A fitted model's guesses for real and hypothetical materials (not calculations).

tetragonal Ba2OTe(001) on a cubic ZnSe2(100) substrate by ML-r²SCAN+rVV10 with HSE06 band edges => valence offset (film less substrate) 0.2 eV
Pt(110) contact to ML TiS3 by ML-r²SCAN+rVV10 => unrelaxed work of separation 2.1 J/m²
Ca3MnO2(BO3)2 (C2/m, No. 12) by ML-r²SCAN+U (remark: without LO-TO splitting) => highest zone-center phonon frequency 1420 cm-1
TiH2 on ZnO(0001) by ML-r²SCAN with HSE06 band edges (remark: this method failed a lab check) => electron barrier -0.5 eV